Learned estimates of DFT results for known or invented materials

We ran ML-DD-RSH-CAM on Sb on P's site in SbO(PO4) (P212121) (remark: further charges may be stable) and found that its (+/0) thermodynamic transition level above the valence band edge is 2.65 eV.